## Ni(111) in contact with Mg-terminated MgB2(0001)
ML-r²SCAN+rVV10 results
remark: this method failed a lab check
W_sep: 3.53 J/m^2